Approximate values from a learned model

At the ML-r2SCAN+U level, K$_{3}$Sr$_{2}$NpO$_{6}$ (space group #12) shows an estimated direct band gap of 1.8 eV.

According to ML-r2SCAN with HSE06's shift, amorphous 48.4Ga$_{2}$O$_{3}$–36.1GeO$_{2}$–15.6Al$_{2}$O$_{3}$ (mol%) (remark: a learned potential made the glass; this method failed a lab check) has a real part of the refractive index at 633 nm of 1.82.

According to ML-r2SCAN+rVV10 shifted to the HSE06 gap, Ag$_{3}$AtBr$_{2}$ (space group #44) has an ideal PCE at 0.5 μm absorber thickness (direct transitions only) of 24 %.

According to ML-r2SCAN+rVV10, body-centered cubic Ta (110) on top of cubic CeO$_{2}$ (111) has a minimum interfacial distance of 2.0 angstrom.

According to ML-r2SCAN meta-GGA, Ca$_{2}$Pt$_{2}$Cd (space group #65) has a formation enthalpy with spin-orbit coupling of -0.8 eV per atom.

According to ML-r2SCAN meta-GGA, Ba2Cu2SiGe6IrRh8 (space group P-1) has a spectral reflectance R(λ) at 450 nm of 48 %.

At the ML-r2SCAN meta-GGA level, Ag$_{3}$PdNF$_{9}$ (space group #101) shows a zero-point energy of 47 meV atom⁻¹.

According to ML-r2SCAN+rVV10, B$_{24}$H$_{21}$F$_{2}$PO$_{3}$ (space group #1) has a κ$_{L}$,min of 1.0 W/m-K.

At the ML-r2SCAN meta-GGA level, Ra$_{2}$SrSc$_{2}$Se$_{6}$ (space group #139) shows a vib. free energy (600 K) of -215 meV atom⁻¹.

At the ML-r2SCAN meta-GGA level, SrCaGa$_{4}$O$_{8}$ (space group #44) shows a zero-point energy of 65 meV atom⁻¹.

According to ML-r2SCAN meta-GGA, ScMn$_{6}$As$_{4}$ (space group #187) has an rms electron group velocity at E$_{F}$ of 2.2 ×10⁵ m/s.

At the ML-r2SCAN + spin-orbit coupling level, RbDyGeF$_{6}$ (space group #163) shows a conduction-band spin-splitting coefficient α of 0.000 eV Å.

At the ML-r2SCAN meta-GGA level, Hf3Cu (space group Cmcm) shows an imaginary dielectric function ε$_{2}$ (interband only) at 5 eV of 7.8.

At the ML-r2SCAN+rVV10 level, InGaSb$_{4}$ (space group #156) shows a position of the reflectivity dip of 563 nm.

According to ML-r2SCAN+U, CuFeSbO$_{6}$ (space group #15) has a vib. free energy (200 K) of 64 meV atom⁻¹.

At the ML-r2SCAN meta-GGA level, Cs$_{2}$Ba$_{3}$Mo$_{3}$Re$_{2}$O$_{20}$ (space group #88) shows a tensile modulus of 37 GPa.

According to ML-r2SCAN meta-GGA, CuPd$_{5}$P (space group #123) has a mean sound velocity v$_{m}$ of 2.6 km/s.

At the ML-r2SCAN+U level, NiMoO$_{4}$ (space group #148) shows an energy offset ΔE to the next same-spin valence band of 0.00 eV.

According to ML-r2SCAN with HSE06 band edges, V$_{\mathrm{O}}$ in DyMo$_{2}$SbO$_{9}$ (space group #15) (in the growth that favours it most) (remark: further charges may be stable) has a formation energy at the VBM for charge state 0 of 2.5 eV.

According to ML-r2SCAN meta-GGA, YbMg$_{2}$Sc$_{6}$Si$_{3}$O$_{18}$ (space group #173) has a maximum longitudinal piezoelectric stress coefficient of 0.5 C/m².

According to ML-r2SCAN+U shifted to the HSE06 gap, Ca2CoGaO6 (space group P21/c) has a direct optical absorption coefficient α at λ = 589 nm of 24 per μm.

At the ML-r2SCAN meta-GGA level, YTi4Se8 (space group R-3m) shows a V/N of 24 A^3/atom.

According to ML-r2SCAN meta-GGA, BaZr$_{2}$AgRh$_{2}$ (space group #12) has an imaginary dielectric function ε$_{2}$ (interband only) at 0.75 eV of 36.

At the ML-r2SCAN+U and HSE06 level, SnMoF$_{6}$ (space group #2) shows a refractive index of 1.7.